Estimates for ideal, clean interfaces

At the ML-r2SCAN+rVV10 level, a Fd-3m NdPt2(110)/P2/c YTaO4(001) junction (remark: this method failed a lab check: work of separation) shows a work of separation of 1.5 J/m².
At the ML-r2SCAN+rVV10 level, a P63/mmc Ta4AlC3(0001)/Fm-3m AcH2(110) junction shows a work of separation of 1.5 J/m².